Estimates from a network trained on simulations for known or invented materials (not calculations):

ML-r2SCAN+rVV10 gives bilayer TaS4Br (remark: this method failed a lab check) a work of separation of 0.254 J/m².

ML-r2SCAN+rVV10 predicts that double-layer CrS2 (remark: this method failed a lab check) has a work of separation of 0.387 J/m².

ML-r2SCAN+rVV10 gives double-layer HgBi2S4 (remark: this method failed a lab check) a work of separation of 0.501 J/m².

ML-r2SCAN+rVV10 predicts that double-layer MgIn2Te4 (remark: this method failed a lab check) has a work of separation of 0.241 J/m².

ML-r2SCAN+rVV10 gives double-layer Nb2PdTe6 (remark: this method failed a lab check) a work of separation of 0.360 J/m².

ML-r2SCAN+rVV10 predicts that double-layer ThAsI (remark: this method failed a lab check) has a work of separation of 0.227 J/m².

ML-r2SCAN+rVV10 predicts that double-layer W2S (remark: this method failed a lab check) has a work of separation of 0.491 J/m².

ML-r2SCAN+rVV10 gives double-layer HfZrS6 (remark: this method failed a lab check) a work of separation of 0.325 J/m².

ML-r2SCAN+rVV10 predicts that double-layer SnPS3 (remark: this method failed a lab check) has a work of separation of 0.241 J/m².

ML-r2SCAN+rVV10 gives double-layer Bi2AsS2 (remark: this method failed a lab check) a work of separation of 0.365 J/m².

ML-r2SCAN+rVV10 predicts that double-layer CrSe2 (remark: this method failed a lab check) has a work of separation of 0.441 J/m².

ML-r2SCAN+rVV10 gives bilayer ZrTeSe (remark: this method failed a lab check) a work of separation of 0.295 J/m².

ML-r2SCAN+rVV10 predicts that bilayer YTe3 (remark: this method failed a lab check) has a work of separation of 0.380 J/m².

ML-r2SCAN+rVV10 gives bilayer LaHI2 (remark: this method failed a lab check) a work of separation of 0.206 J/m².

ML-r2SCAN+rVV10 predicts that double-layer LuBiTe3 (remark: this method failed a lab check) has a work of separation of 0.283 J/m².

ML-r2SCAN+rVV10 gives double-layer NaW2O2Br6 (remark: this method failed a lab check) a work of separation of 0.242 J/m².

ML-r2SCAN+rVV10 gives bilayer ZrSe2Cl2 (space group 12) (remark: this method failed a lab check) a work of separation of 0.229 J/m².

ML-r2SCAN+rVV10 predicts that bilayer BaNiF4 (remark: this method failed a lab check) has a work of separation of 0.365 J/m².

ML-r2SCAN+rVV10 predicts that double-layer RhTaTe4 (remark: this method failed a lab check) has a work of separation of 0.357 J/m².

ML-r2SCAN+rVV10 predicts that double-layer Nb2NiSe6 (remark: this method failed a lab check) has a work of separation of 0.347 J/m².

ML-r2SCAN+rVV10 gives double-layer Fe2Se5 (remark: this method failed a lab check) a work of separation of 0.417 J/m².

ML-r2SCAN+rVV10 gives double-layer Cu2WSe4 (remark: this method failed a lab check) a work of separation of 0.308 J/m².

ML-r2SCAN+rVV10 gives bilayer SiAs (remark: this method failed a lab check) a work of separation of 0.257 J/m².

ML-r2SCAN+rVV10 predicts that double-layer ZnPSe3 (remark: this method failed a lab check) has a work of separation of 0.260 J/m².